Rough figures, taken from calculations and perturbed at random.

[approximate r2SCAN] The (0/−1) CTL above the VBM for the carbon–chlorine complex (C_O–Cl_O) in corundum (aluminium oxide) (remark: C_O–Cl_O(-1) has rearranged away from the named sites) is about 3.82 eV.
Note that the approximate r2SCAN+rVV10 with HSE06 band edges conduction band offset Ec(MoSe2) − Ec(TeO2) for a MoSe2/TeO2 van der Waals heterostructure is about -0.85 eV.
Based on approximate r2SCAN, the activation energy of diffusion for Co migration by the vacancy mechanism in Ag (Fm-3m, fcc, on Ag's site, paired with a vacancy of Ag) is estimated at 2.03 eV.
Entry for indium replacing germanium or silicon at the interface of Si0.5Ge0.5 grown on (001)-oriented germanium (0.78 × 10¹⁴ atoms per square centimeter) (remark: the alloy is an ordered stand-in): approximate r2SCAN segregation energy relative to bulk germanium = about 0.05 eV.
If you need the segregation energy per point defect for the O-segregated Σ5(310) boundary in W (interstitial position 1), approximate r2SCAN (Ansatz, relaxing) gives about -3.2 eV.
With exchange and correlation described by approximate HSE06, the (−1/−2) CTL above the VBM for the boron–vacancy complex (B_Si–V_Si) in zinc-blende Si0.5Ge0.5 (alloy in an ordered configuration) (remark: B_Si–v_Si can rearrange into a lower defect) is about 0.67 eV.
Method: approximate r2SCAN; property: E_mig for 3D diffusion; structure: diffusion of interstitial ruthenium in SnO2 (tin(IV) oxide) (#136, rutile, doubly positive) (remark: At the highest saddle the closed shell isn't the lowest electronic state; If the spin changes on the way, to 2 unpaired electrons, the barrier in r2SCAN could be as low as 1.88 eV); value: 2.54 eV.
As for the fluorine–lanthanum complex (F_O–La_Hf) in HfO2 (hafnium dioxide) (#29), the binding energy Eb (neutral pair from neutral constituents, > 0 is attractive) with approximate HSE06 comes out at 5.4 eV.
The approximate r2SCAN data give the metastable (−3/−4) CTL above the VBM for the strontium–vacancy complex (Sr_La–V_Al) in rhombohedral lanthanum aluminum oxide as 0.68 eV.
For reference, the approximate PBE0 (+2/+1) CTL above the VBM for Mg on Hf's site next to interstitial Cu in monoclinic HfO2 (P21/c) is 0.6 eV.
Checked the approximate r2SCAN (+1/0) CTL above the VBM for a vacancy of As next to interstitial H in cubic BAs (F-43m) (remark: v_As–H_i(0) can rearrange into a lower defect; v_As–H_i can rearrange into a lower defect) and got 0.26 eV.
If approximate HSE06 is used for the lanthanum–copper complex (La_Hf–Cu_i) in m-hafnium dioxide, the resulting binding energy Eb (neutral pair from neutral constituents, > 0 is attractive) is about 4.94 eV.
For N on O's site next to Si on Hf's site in monoclinic HfO2 (P21/c), the metastable (+1/0) CTL above the VBM expected from approximate HSE06 is 2.59 eV.
For reference, the approximate HSE06 metastable (−1/−2) CTL below the CBM for the lanthanum–lutetium complex (La_Hf–Lu_Hf) in m-hafnium dioxide is about 4.60 eV.
Method: approximate r2SCAN; property: ΔE (substituting for Ge in Si0.5Ge0.5 atomic layer 2, relative to the main interface site); structure: Ga replacing Ge or Si at the interface between Si0.5Ge0.5 and the Si(111) substrate (1.95 × 10¹⁴ atoms per square centimeter) (remark: the alloy is an ordered stand-in); value: about 0.01 eV.
According to approximate HSE06, the [0 0 1] migration barrier for diffusion of interstitial palladium in ZrSiO4 (zirconium(IV) silicate) (#141, zircon-type, doubly positive) equals 0.7 eV.
